## CdS₁₋ₓSeₓ (x = 0.6875)/AlSb heterojunction, coherently strained to (001)-oriented GaSb
ML-HSE06+SOC results
remark: this method failed a lab check
valence band offset E_v(first layer) − E_v(second layer): -1.26 eV